compound & space group & functional & predicted band gap [eV] \\
\hline
Ca4Ba3H14 & P-62m & ML-DD-r2SCANH & 4.4 \\
K3BSe3 & P63/m & ML-HSE & 3.1 \\
Ge$_2$S & P2$_1$/m & ML-HSE & 0.3 \\
CsKTlTe$_2$O$_8$ & P1 & ML-HSE & 2.5 \\
ScNbAlCo3PdRu & Cmmm & ML-HSE & 0.0 \\
AuCrS4 & P2/m & ML-HSE06 with spin-orbit coupling & 0.9 \\
Ag6SeSBr2 & P1 & ML-HSE & 1.5 \\
K2Pu2Bi2H9 & P4/m & ML-HSE & 0.0 \\
Ga$_{36}$VMo$_5$O$_{72}$ & P$\bar{1}$ & ML-HSE & 1.4 \\
Ca7NbSi2N9 & P21/m & ML-HSE & 3.0 \\
MgAl$_2$Se$_4$ & Pm & ML-HSE & 2.1 \\
NaLiNb$_2$Mo$_2$O$_{12}$ & R3 & ML-HSE & 4.1 \\